Task: estimate the ML-r²SCAN with HSE06's shift result for non-crystalline As<sub>16</sub>S<sub>48</sub>Sb<sub>10</sub>Se<sub>26</sub> (remark: a learned potential made the glass; this method failed a lab check).
Answer: estimated Tauc gap 1.69 eV

Q: What does ML-r²SCAN with HSE06's shift give for amorphous Mg79Ni15Te6 oxide (remark: a learned potential made the glass; this method failed a lab check)?
A: The estimated Tauc gap is 3.95 eV.

Task: estimate the ML-r²SCAN with HSE06's shift result for non-crystalline Ge<sub>6</sub>Se<sub>50</sub>Te<sub>44</sub> (remark: a learned potential made the glass; this method failed a lab check).
Answer: estimated Tauc gap 0.80 eV

Q: What does ML-r²SCAN with HSE06's shift give for non-crystalline Ta<sub>0.67</sub>Pb<sub>0.33</sub>O<sub>2.005</sub> (remark: a learned potential made the glass; this method failed a lab check)?
A: The estimated Tauc gap is 4.20 eV.